* thallium copper sulfide Tl₂CuS₂ (space group P3̄m1): ML-r2SCAN+rVV10 heat of formation -0.3 eV atom⁻¹
* film of orthorhombic CrB₄(101) on orthorhombic Ti₆Ge₅(010): ML-r2SCAN+rVV10 (remark: this method failed a lab check) W_sep 3.3 J m-2
* RbVOCl₄ (space group C2), Mo-on-vanadium substitution, in the growth limit that most favours this defect: ML-r2SCAN with HSE06 band edges (remark: further charges may be stable) defect formation energy at mid-gap -0.4 eV
* Y-In compound YIn₄ (space group P4/mmm): ML-DFT-r2SCAN plasma frequency ω_p 5.8 eV
* amorphous La0.6Al0.4O1.29N0.14 on monolayer MoS2: ML-r2SCAN with hybrid band edges (remark: a learned potential made the glass; this method failed a lab check) electron barrier height 3.2 eV
* film of cubic ScAl₃(100) on tetragonal CuAl₂(101): ML-r2SCAN+rVV10 (remark: this method failed a lab check) W_sep 2.5 J m-2
* film of rhombohedral Ni₃S₂(101̄1) on cubic YSe(100): ML-r2SCAN+rVV10 (remark: this method failed a lab check) W_sep 1.7 J m-2
* Ca₆Zn(SH)S₆Cl (space group Pmn2₁): ML-r2SCAN+rVV10 estimated band gap 2.9 eV
* K₁₆Ta₂ON₈ (space group R3̄): ML-DFT-r2SCAN (remark: without LO-TO splitting) highest phonon wavenumber at q = 0 (without LO–TO splitting) 749 cm^-1
* GeAsTe glass (atomic ratio Ge:As:Te = 16:32:52): ML-r2SCAN+rVV10 (remark: a learned potential made the glass) mass density ρ_m 5.3 g/cm^3
* GeTeSe glass (atomic ratio Ge:Te:Se = 23:69:8): ML-r2SCAN+rVV10 (remark: a learned potential made the glass) mass density ρ_m 5.3 g/cm^3
* C₁₆H₁₃NO₃ (space group P1̄): ML-DFT-HSE06 ε_∞ 3.0
* strontium manganese boride SrMn₆B₄ (space group P6/mmm): ML-DFT-r2SCAN bulk elastic modulus 122 GPa
* scandium cobalt germanide Sc₂Co₂Ge (space group Immm), neutral vacant Sc site, under scandium-rich conditions: ML-DFT-r2SCAN formation energy 2.6 eV
* Sn (space group Fd-3m), dilute Ge solute: ML-DFT-r2SCAN heat of solution with respect to the pure elemental solute 0.3 eV
* Sc6IrAg5 (space group Immm): ML-DFT-r2SCAN estimated band gap 0.0 eV
* Os-Bi compound OsBi₂ (space group C2/m), Bi vacancy diffusion, path: the easiest: ML-r2SCAN on a learned potential's paths migration energy barrier 0.8 eV
* amorphous Hf75Ge14La11 oxide: ML-r2SCAN with HSE06's shift (remark: a learned potential made the glass; this method failed a lab check) estimated Tauc bandgap E_g 5.4 eV
* Hf-terminated SrHfO₃(101) (orthorhombic perovskite structure)–Cr(110) interface: ML-r2SCAN+rVV10 (remark: this method failed a lab check) W_sep 1.9 J m-2
* Ba₀.₅Pb₀.₅Zr₀.₅Ge₀.₅O₃/LaScO₃ heterojunction, strained to Ba₀.₅Ca₀.₅HfO₃ (001): an ML model of a dielectric-dependent hybrid+SOC (remark: this method failed a lab check) barrier height for electrons going from Ba₀.₅Pb₀.₅Zr₀.₅Ge₀.₅O₃ to LaScO₃ 1.4 eV
* FeSbO₃ (010) surface (space group Pna2₁): ML-r2SCAN+U ionization energy 6.0 eV
* P₃C₂O₂ (space group P3̄m1): ML-r2SCAN+rVV10 heat of formation -0.6 eV atom⁻¹
* Zr₅Sc₃TiNi₁₀Sn₃Sb₇ (space group P3m1): ML-r2SCAN+rVV10 (remark: without LO-TO splitting) highest phonon wavenumber at q = 0 (without LO–TO splitting) 275 cm^-1
* amorphous Hf91Zr9 oxynitride with 42% N: ML-r2SCAN+rVV10 (remark: a learned potential made the glass) mass density ρ_m 9.7 g/cm^3